Estimates for ideal, clean interfaces

R-3c TeO3(01-12) on Fd-3m C(100) by ML-r²SCAN+rVV10 -> work of separation 2.37 J/m^2